Machine-learning estimates, not calculations

| Compound | Functional | Remark | Work of separation W_sep [J/m^2] |
|---|---|---|---|
| Li (110)–Zr-terminated SrZrO3 (101) interface | surrogate r2SCAN+rVV10 | this method failed a lab check: a work of adhesion's change between two substrates | 1.13 |
| Fm-3m Rb2O (110) covered by Fm-3m Ir2P (110) | surrogate r2SCAN+rVV10 | this method failed a lab check: work of separation | 1.24 |